Surrogate-model predictions

{"compound": "monoclinic HfO2", "system": "Cu_i-N_i pair", "method": "surrogate HSE06", "neutral-state association energy [eV]": 3.28}
{"compound": "MgO", "space_group": "Fm-3m", "system": "S migration by the interstitial mechanism, rock-salt, charge -2", "method": "ML-predicted HSE06", "rate-limiting migration barrier [eV]": 1.63}
{"compound": "orthorhombic YF3", "system": "interstitial Sb atoms, q = +3", "method": "surrogate r2SCAN", "diffusion barrier [eV]": 1.64}
{"compound": "rhombohedral LaAlO3", "space_group": "R-3c", "system": "Be on Al's site next to Mg on Al's site", "method": "ML-predicted HSE06", "binding energy (positive if they attract) (between neutral defects) [eV]": 0.74}
{"compound": "α-quartz SiO2", "system": "Ca_Si-S_O pair", "method": "ML-HSE06", "remark": "shallow levels aren't counted", "transition level for +2/+1 relative to the VBM [eV]": 1.81}
{"compound": "monoclinic ZrO2", "system": "Ag on Zr's site next to Sc on Zr's site", "method": "estimated HSE06", "charge-conserving binding energy for Ag_Zr(-2) + Sc_Zr(-1) → Ag_Zr–Sc_Zr(-3) [eV]": -0.15}
{"compound": "anatase TiO2", "system": "Be_Ti substitutional defect paired with N on the O sublattice at nearest-neighbour distance", "method": "estimated HSE06", "fixed-charge binding energy for Be_Ti(-2) + N_O(-1) → Be_Ti–N_O(-3) [eV]": -0.24}
{"compound": "HfZrO4", "space_group": "Pc", "system": "complex of C on the O site and a Re_Zr substitution, an ordered alloy", "method": "ML-estimated HSE06", "remark": "shallow levels aren't counted", "ε(-3/-4) above the valence band maximum [eV]": 5.34}
{"compound": "zircon (ZrSiO4)", "system": "nearest-neighbour configuration of the Hf-on-Zr substitution and N at an interstitial site", "method": "ML-predicted HSE06", "remark": "shallow levels aren't counted", "ε(-1/-2) − E_V [eV]": 4.87}
{"compound": "sapphire (Al2O3)", "system": "Fe on Al's site next to Li on Al's site", "method": "ML-predicted HSE06", "remark": "shallow levels aren't counted", "transition level above valence band (-1/-2) [eV]": 2.14}
{"compound": "bixbyite In2O3", "system": "Lu on In's site next to P on In's site", "method": "ML-predicted HSE06", "binding energy, neutral complex from neutral partners [eV]": 0.29}
{"compound": "bulk 2H-WSe2", "system": "nearest-neighbour configuration of Hf occupying one W site and the N_Se substitutional defect", "method": "surrogate HSE06", "binding energy (positive if they attract) (Fermi level at the conduction band's bottom) [eV]": -0.65}
{"compound": "beta-Si3N4", "system": "interstitial Li adjacent to Zn on the Si sublattice", "method": "surrogate HSE06", "pair binding energy (Zn_Si(-2) + Li_i(+1) → Zn_Si–Li_i(-1)) [eV]": 1.75}
{"compound": "A-La2O3", "system": "complex of aluminum replacing a lanthanum atom and an indium atom occupying a lanthanum site", "method": "ML-estimated HSE06", "reaction energy gain for Al_La(+1) + In_La(0) → Al_La–In_La(+1) [eV]": 0.18}
{"compound": "cassiterite (SnO2)", "system": "nearest-neighbour configuration of one H atom in an interstitial position and one Ti atom in place of a host Sn atom", "method": "ML-HSE06", "stabilization energy of the pair in Ti_Sn(0) + H_i(+1) → Ti_Sn–H_i(+1) [eV]": 0.23}
{"compound": "zinc-blende GaAs", "system": "complex of a Zr_Ga substitution and interstitial C", "method": "ML-estimated HSE06", "remark": "shallow levels aren't counted", "CBM-referenced depth of ε(0/-1) [eV]": 0.1}